Machine-learning estimates for known or invented materials (not first-principles results)

## GaCrSbO6 (space group P42nm)
ML-HSE06 results
reflectivity below the band gap: 0.149